Estimated by a model fitted to DFT

surrogate r2SCAN+rVV10 predicts that Na(110) with a PtCoO<sub>2</sub>(11-20) overlayer has an ideal work of separation (W<sub>sep</sub>) of 1.65 J m-2.
surrogate r2SCAN+rVV10 predicts that ErMg(110) with a LaSn<sub>3</sub>(110) overlayer has an ideal work of separation (W<sub>sep</sub>) of 2.11 J m-2.
surrogate r2SCAN+rVV10 gives In<sub>4</sub>Te<sub>3</sub>(010) with a CoGa<sub>3</sub>(001) overlayer (remark: this method failed a lab check: work of separation) an ideal work of separation (W<sub>sep</sub>) of 1.04 J m-2.
surrogate r2SCAN+rVV10 predicts that CoGa(111) with a V(100) overlayer has an ideal work of separation (W<sub>sep</sub>) of 5.05 J m-2.
surrogate r2SCAN+rVV10 gives P4/mmm CuAu(001) on R-3m Bi3Se4(0001) an ideal work of separation (W<sub>sep</sub>) of 1.6 J m-2.
surrogate r2SCAN+rVV10 gives I4/mcm Mo5Ge3(101) on Pm-3m ScPd3(111) an ideal work of separation (W<sub>sep</sub>) of 3.39 J m-2.
surrogate r2SCAN+rVV10 gives GaAs(100) with a VIr<sub>3</sub>(100) overlayer (remark: this method failed a lab check: work of separation) an ideal work of separation (W<sub>sep</sub>) of 3.67 J m-2.
surrogate r2SCAN+rVV10 predicts that ZrRh<sub>3</sub>(100) with a Ni(100) overlayer has an ideal work of separation (W<sub>sep</sub>) of 4.47 J m-2.